Rough figures, taken from calculations and perturbed at random.

Next is an oxygen vacancy defect adjacent to a titanium atom occupying a zirconium lattice site (Vac_O–Ti_Zr) in monoclinic ZrO2 (P2_1/c), where approximate r2SCAN meta-GGA puts the relative energy of the most stable configuration found at 4.31 Å separation (q = +2, closest pair set to zero) at 0.20 eV.
In the case of Ga on Zn's site next to interstitial O in InGaZnO4 (P2/m, an ordered alloy), the binding energy (energy cost of separating the pair) for neutral defects from approximate HSE06 hybrid DFT is 0.16 eV.
Applied to a lithium atom occupying a zinc lattice site adjacent to a fluorine atom occupying an oxygen lattice site (Li_Zn–F_O) in InGaZnO4 (P2/m, an ordered alloy), approximate PBE0 gives the (+2/+1) level relative to the valence band maximum as 0.57 eV.
We consider Mg_Ge or Mg_Si at the Si0.75Ge0.25/Si(001) interface (0.84×10¹⁴ per cm²) (remark: the alloy is an ordered stand-in), for which the approximate r2SCAN meta-GGA E_seg (relative to bulk Si0.75Ge0.25) is 0.1 eV.
For P substituting for Si on the film side of the interface between Si and amorphous Co0.50Si0.50 (sample 1, site 2, coordinated by 4 Co and 2 Si), the change in electron Schottky barrier height at the approximate HSE06 (Ansatz, unrelaxed, k points: 2) level of theory is about -0.01 eV.
The approximate PBE0 prediction for the (+1/0) level relative to the valence band maximum of Al on Zr's site next to Y on Hf's site in HfZrO4 (Pc, an ordered alloy) (remark: the host may rearrange around Al_Zr–Y_Hf(+1)) is about 0.56 eV.
The approximate HSE06 hybrid DFT result for the (+1/0) level relative to the valence band maximum of a lithium atom occupying a zinc lattice site adjacent to an aluminum atom occupying a zinc lattice site (Li_Zn–Al_Zn) in InGaZnO4 (P2/m, an ordered alloy) is 0.2 eV.
Q: What is the approximate r2SCAN meta-GGA unrelaxed work of adhesion for crystalline Hf3Nb on amorphous ZrO2 with 4.5 O/nm² between them (remark: a learned potential made the glass)? A: about 3.9 J/m^2.
Using approximate r²SCAN with HSE06 band edges, we find that the barrier height Φ_Bp for a RuO2 contact on AlN(10-10) (remark: this method failed its lab check) is about 2.77 eV.
According to approximate r²SCAN+rVV10, the W_sep for tetragonal Pd4S(001) on a cubic PdGa(100) substrate equals about 4.10 J/m^2.
For a zinc atom occupying a gallium lattice site adjacent to a calcium atom occupying a gallium lattice site (Zn_Ga–Ca_Ga) in monoclinic Ga2O3, we find the approximate r2SCAN meta-GGA relative energy of the most stable configuration found at 4.47 Å separation (q = -2, closest pair set to zero) to be -0.1 eV.
For a lithium atom occupying a gallium lattice site adjacent to a lithium atom occupying a gallium lattice site (Li_Ga–Li_Ga) in β-Ga2O3 (remark: Li_Ga–Li_Ga(-4) may not be converged), the (−3/−4) level relative to the valence band maximum at the approximate HSE06 hybrid DFT level of theory is about 2.98 eV.
The approximate HSE06 hybrid DFT data give the binding energy (energy cost of separating the pair) for neutral defects for Al on Zn's site next to P on Te's site in ZnTe (F-43m) as 3.02 eV.
The predicted valence band discontinuity ΔE_v (positive if higher in AlP) for F-43m AlP(110) on C2/c Ta2O5(100), using approximate r²SCAN+rVV10 with HSE06 band edges, is 1.98 eV.
Modelling diffusion of the Y_Ti-Vac_Ti complex in TiO2 (P4_2/mnm, rutile, 5- charge state) (remark: The guest and the vacancy have formal charges of one sign, so they may repel, and be kept together only by the definition) with approximate HSE06 hybrid DFT, one finds that the migration energy along [0 0 1] is 2.18 eV.
Applied to Co_i diffusion in ZnO (2+ charge state, unpaired electrons: 3), approximate r2SCAN meta-GGA gives the upper limit on E_mig for 3D diffusion as about 0.50 eV.
